Estimated by a model fitted to DFT

| Crystal | Functional | Remark | Work of separation W_sep [J/m²] |
|---|---|---|---|
| P-6m2 TaN(10-10) on R-3m CuAlO2(01-12) | estimated r2SCAN+rVV10 | this method failed a lab check: work of separation | 2.1 |
| Rb2Se(111) covered by YZn(110) | estimated r2SCAN+rVV10 | this method failed a lab check: work of separation | 0.7 |
| P4/mmm TaRu(101) on P6/mmm ThIr5(10-10) | estimated r2SCAN+rVV10 | - | 5.1 |
| Au(100) covered by Co2Al9(011) | estimated r2SCAN+rVV10 | - | 3.1 |
| Ta(110) on MoB(110) (α-MoB structure) | estimated r2SCAN+rVV10 | this method has passed no lab check, and failed one on pairs that react | 4.7 |
| Ca(100) covered by HfB12(100) | estimated r2SCAN+rVV10 | - | 2.6 |
| Co2B(101) covered by Lu(10-11) | estimated r2SCAN+rVV10 | - | 4.4 |
| RuB2(001) covered by Cu2SnTe3(101) | estimated r2SCAN+rVV10 | - | 2.4 |